Estimates, from a fitted model

For each compound: ML-estimated index of refraction; ML-estimated band gap [eV]; ML-estimated melting point [K]; ML-estimated Debye characteristic temperature [K]; ML-estimated thermal conductivity λ [W/(m K)]
Mg3PH3S2O11 | 1.6, 7.03, 995, 524, 1.97
P2_1/c PrCuTe2BrO6 | 2.0, 2.37, 1228, 253, 1.54
Co0.15Al0.85P3O9 | 1.5, 4.77, 1045, 498, 3.28
K2ErH5 | 1.8, 4.04, 971, 317, 3.19
K2Mn2Se3O12 | 1.7, 3.00, 967, 300, 1.75
Rb3MnAgI3Cl3 | 1.8, 3.30, 718, 132, 0.424
I4/mcm Rb3ZnH5 | 1.7, 4.53, 660, 216, 1.57
KHgCl3(H2O)2 | 1.6, 4.18, 469, 170, 0.66
P4/mnc CdCl6Cs4 | 1.6, 5.46, 869, 138, 0.468
C2/c CaAl2(SeO4)2 | 1.7, 5.28, 1258, 402, 2.09
Ba2SeI3Br5F22 | 1.6, 3.20, 448, 152, 0.60
ZnH4O2F2 | 1.5, 6.73, 536, 374, 1.95
Hf3V6SiPb3O26 | 2.2, 2.64, 1489, 338, 1.95
CsFeO2 | 2.0, 3.10, 1533, 283, 3.13
Gd3InFe2O9 | 2.3, 2.21, 1940, 442, 3.61
Ba3Fe2Ge3O12 | 1.8, 2.87, 1633, 367, 2.88